Machine-learning estimates, not calculations

R-3m Bi3Se4(0001) on I4/mcm Fe2B(001) by ML-predicted r2SCAN+rVV10 => work per unit area to separate the interface into two free surfaces 2.44 J/m2